Within ML-DFT-r2SCAN, Ni$_{3}$AlSi [C2/m] is found to have a logarithmic volume derivative of the magnetic moment of 3.8. GaVW₂O₈ [#13] was studied in ML-r2SCAN+U, where its logarithmic volume derivative of the magnetic moment equals 0.3. YMn4P2 [P42/mnm] was studied in ML-DFT-r2SCAN, where its logarithmic volume derivative of the magnetic moment equals 1.3. Within ML-DFT-r2SCAN, Co6Ga5Ge [Cmmm] is found to have a logarithmic volume derivative of the magnetic moment of 2.3. NiRuIrAl [F$\bar{4}$3m] was studied in ML-DFT-r2SCAN, where its logarithmic volume derivative of the magnetic moment equals 1.8. Within ML-DFT-r2SCAN, V$_{2}$Pd$_{4}$NiB [R$\bar{3}$m] is found to have a logarithmic volume derivative of the magnetic moment of 1.9. Within ML-DFT-r2SCAN, La4PCu [P4/mmm] is found to have a logarithmic volume derivative of the magnetic moment of 2.7. Within ML-DFT-r2SCAN, Nb$_{2}$MoAl [P4mm] is found to have a logarithmic volume derivative of the magnetic moment of 4.4. InVO$_{3}$ [Pcca] was studied in ML-r2SCAN+U, where its logarithmic volume derivative of the magnetic moment equals 0.2. Within ML-DFT-r2SCAN, La$_{2}$FeAsN [P4/mmm] is found to have a logarithmic volume derivative of the magnetic moment of 0.7. Within ML-r2SCAN+U+rVV10, CsTlMn$_{2}$Br$_{6}$ [C2/c] is found to have a logarithmic volume derivative of the magnetic moment of 0.0. KLaMg$_{2}$Co [P4/mmm] was studied in ML-DFT-r2SCAN, where its logarithmic volume derivative of the magnetic moment equals 1.9. Within ML-r2SCAN+U, CoPd$_{2}$F$_{9}$ [C2] is found to have a logarithmic volume derivative of the magnetic moment of 0.0. Within ML-r2SCAN+U, Na2NiAlF7 [Imma] is found to have a logarithmic volume derivative of the magnetic moment of 0.0. LiLaSi$_{2}$NiB [P2$_{1}$/c] was studied in ML-DFT-r2SCAN, where its logarithmic volume derivative of the magnetic moment equals 2.4. C$_{3}$H$_{9}$F$_{3}$MnN$_{2}$O$_{2}$ [Pca2$_{1}$] was studied in ML-r2SCAN+U+rVV10, where its logarithmic volume derivative of the magnetic moment equals 0.0.